Estimates for ideal, clean interfaces

orthorhombic Ru₂Si(001) on top of hexagonal GaN(112̄0) was studied in surrogate r²SCAN+rVV10 (remark: this method failed a lab check: work of separation), where its work of separation equals 2.2 J/m².